Estimated by a model fitted to DFT

estimated HSE06 run on cubic GaAs, first-neighbour pair formed by interstitial Cr and one W atom in place of a host Ga atom finished: binding energy (positive if they attract) (W_Ga(+2) + Cr_i(+1) → W_Ga–Cr_i(+3)) = -0.17 eV
ML-predicted HSE06 run on zinc-blende InP, Ge at a site normally held by In as a nearest neighbour of a single Ga atom replacing P finished: equilibrium binding energy at the conduction band's bottom = 1.08 eV
surrogate HSE06 run on HfO2 (Pca21), nearest-neighbour configuration of a single K atom replacing Hf and the C-on-Hf substitution finished: charge-conserving binding energy for C_Hf(0) + K_Hf(-1) → C_Hf–K_Hf(-1) = 2.2 eV
ML-estimated HSE06 run on w-AlN, Fe on Al's site next to S on N's site finished: reaction energy gain for Fe_Al(-1) + S_N(+1) → Fe_Al–S_N(0) = 1.2 eV
ML-HSE06 run on silicon, carbon at a silicon site paired with an extra, interstitial silicon atom finished: energy lowering upon pairing, C_Si(0) + Si_i(0) → C_Si–Si_i(0) = 1.39 eV
ML-HSE06 run on hexagonal GeO2, P in place of one Ge atom next to interstitial C finished: binding energy (positive if they attract) (P_Ge(+1) + C_i(-1) → P_Ge–C_i(0)) = 1.91 eV
estimated HSE06 run on Hf0.5Zr0.5O2 in hafnia's polar orthorhombic form, with Hf and Zr in alternate (001) planes, Ga on Zr's site next to La on Zr's site finished: fixed-charge binding energy for Ga_Zr(-1) + La_Zr(-1) → Ga_Zr–La_Zr(-2) = 0.13 eV
ML-predicted HSE06 run on hexagonal La2O3, Sb_La-Mn_i pair finished: binding energy (positive if they attract) (between neutral defects) = 0.88 eV